Estimated by a model fitted to DFT

film of cubic Fe(100) on fcc Au(111); ML-r2SCAN+rVV10; work of separation: 3.15 J/m²
film of monoclinic ZnAs2(100) on PbFCl-type CaHBr(001); ML-r2SCAN+rVV10; work of separation: 0.25 J/m²
film of CrB-type NiB(111) on anti-ThCr2Si2-type Gd2BiO2(001); ML-r2SCAN+rVV10; work of separation: 2.63 J/m²
film of hexagonal Si3N4(0001) on rhombohedral Ba2NF(0001); ML-r2SCAN+rVV10; work of separation: 2 J/m²
P63/mmc NiSb(10-11) on P-3m1 ZrS2(0001); ML-r2SCAN+rVV10 (remark: this method failed a lab check: work of separation); work of separation: 1.03 J/m²
film of cubic Ir(111) on cubic ZrIr3(100); ML-r2SCAN+rVV10; work of separation: 5.41 J/m²
film of orthorhombic HfTe5(010) on fcc Pd(110); ML-r2SCAN+rVV10; work of separation: 1.92 J/m²
film of rock-salt ThP(100) on tetragonal W2B(211); ML-r2SCAN+rVV10; work of separation: 3.07 J/m²